Machine-learning estimates, not calculations

compound, functional, remark, work of separation W_sep [J m-2]
P-3m1 MgAl2C2(10-11) on P63mc ZnO(10-10), ML-r²SCAN+rVV10, -, 1.84
film of P6_3/mmc Nb2GaC(0001) on Fd-3m ZnGa2O4(111), ML-r²SCAN+rVV10, this method failed a lab check: work of separation, 2.92
film of Fm-3m Rb2Se(110) on I-42d CdSnP2(110), ML-r²SCAN+rVV10, -, 0.71
film of P4/mmm NbIr(110) on Aem2 Bi2TeO5(100), ML-r²SCAN+rVV10, this method failed a lab check: work of separation, 2.18
film of P6_3/mmc AuSn(10-11) on I4/mmm Rb2HgO2(001), ML-r²SCAN+rVV10, this method failed a lab check: work of separation, 0.45
Ce(111) in contact with Ta2O5(111) (B-type pentoxide type), ML-r²SCAN+rVV10, this method failed a lab check: a work of adhesion's change between two substrates, 2.14
film of P4/mmm TiAl(001) on Cmcm SrSn(010), ML-r²SCAN+rVV10, -, 1.69
film of Fm-3m MgS(100) on P-3m1 CaO2H2(0001), ML-r²SCAN+rVV10, -, 0.34